ML estimates.

[ML-r2SCAN+rVV10] amorphous Ge39P14Ag3Se44 (remark: a learned potential made the glass): Young's modulus of elasticity = 32 GPa
[ML-r2SCAN+rVV10] a-Al-N (4 at.% N, balance Al, ρ = 2.639 g/cm³) (remark: a learned potential made the glass): Young's modulus of elasticity = 124 GPa
[ML-r2SCAN+rVV10] amorphous Ta75Ga20Hf5 oxide (remark: a learned potential made the glass): Young's modulus of elasticity = 92 GPa
[ML-r2SCAN+rVV10] amorphous Al75Ta25 oxide (remark: a learned potential made the glass): Young's modulus of elasticity = 140 GPa